amorphous Al41Zr30Si29 oxynitride with 11% N by ML-r2SCAN (remark: a learned potential made the glass) => static dielectric constant 11.1
body-centered cubic Ra(100) grown on hexagonal WSe2(0001) by ML-r²SCAN+rVV10 (remark: this method failed a lab check) => work of separation 0.74 J/m²
CoSi (P6/mmm), (0001) surface by an ML model of the study of adsorption in HSE06 (starting from r²SCAN's structures) => adsorption energy of H by HSE06 -0.81 eV
SrZn(SeO3)2 (C2/c, monoclinic) by ML-r2SCAN => bulk modulus 38.9 GPa
BaMg2Hf2O7 (I4/mmm, tetragonal) by ML-r2SCAN => hole mass 1.90 m_e
W3Ca on amorphous HfO2 by ML-r2SCAN (remark: a learned potential made the glass) => unrelaxed work of separation 2.62 J/m²
WSi2 on 6H-SiC(000-1) by ML-r²SCAN with HSE06 band edges (remark: this method failed a lab check) => electron barrier 1.29 eV
a-NbAlSiOx (Nb:Al:Si = 81:12:7) by ML-r²SCAN+rVV10 (remark: a learned potential made the glass) => formation energy -2.88 eV/atom
BiCo2O6 (P-31m), neutral O vacancy, O-rich by ML-r2SCAN => formation energy 1.13 eV
a-Ta0.6Al0.24Zr0.16Ox by ML-r²SCAN+rVV10 (remark: a learned potential made the glass) => formation energy -3.16 eV/atom
BiGaO2 (P-1, triclinic), (1-10)-oriented surface by ML-r²SCAN+rVV10 => surface energy 0.83 J/m2
Ca2Ge3 (P21/m, monoclinic), neutral vacant germanium site, Ge-rich growth conditions by ML-r2SCAN => formation energy 0.93 eV